Surrogate-model predictions for materials that may not exist (not first-principles results):

Calculations on a dilute Pt solute in C (P6₃/mmc) with ML-r2SCAN+rVV10 yield an impurity solution energy relative to its pure element of 5.94 eV.

With ML-r2SCAN, we obtain for LiSbVO5 (C2/c) an effective mass of a hole (m*_h) of 7.7 m_e.

With ML-HSE06, we obtain for Sn₁₆ZnCu₁₂Ca₃O₄₈ (Fmm2) an estimated VBM–CBM gap of 3.25 eV.

With ML-r2SCAN, we obtain for AsIr₂Ni (P4/mmm) a ħω_p of 4.68 eV.

Calculations on a-Zr₀.₄₇In₀.₂₇Hf₀.₂₆O₁.₈₆ with ML-r2SCAN+rVV10 (remark: a learned potential made the glass) yield a material density of 6.89 g/cm3.

With ML-r2SCAN, we obtain for SiO₂/HfO₂ (amorphous, oxide dipole layer with Gd/Sr = 75/25) (remark: a learned potential made the glass; this method failed a lab check; the HfO2 is largely crystalline) a V_th shift of -0.671 V.

Calculations on the (10-14) surface of Ba4Y3F17 (R-3) with ML-r2SCAN yield a surface energy σ of 0.56 J/m^2.

Calculations on the junction between In₀.₁₂₅Al₀.₈₇₅As₀.₆₂₅P₀.₃₇₅ and Mg₀.₁₈₇₅Cd₀.₈₁₂₅Se on AlAs(001) with ML-HSE06+SOC (remark: this method failed a lab check) yield a conduction band discontinuity ΔE_c (positive if higher in Cd₀.₈₁₂₅Mg₀.₁₈₇₅Se) of -0.64 eV.

Calculations on NbY₄N₅ (C2/m) with ML-r2SCAN yield a resistivity ρ at 300 K of 44.2 μΩ cm.

Calculations on amorphous Cr72Al24Sc4 oxide with ML-r2SCAN with HSE06's shift (remark: a learned potential made the glass; this method failed a lab check) yield an estimated optical band gap E_g from the Tauc plot of 3.84 eV.

Calculations on ScH₂/c-BN (001) with ML-r2SCAN yield an interface energy per unit area of 2.52 J/m^2.

With ML-r2SCAN+U, we obtain for MnLi₂F₆ (P3̄m1) a modulus of elasticity in shear of 34.5 GPa.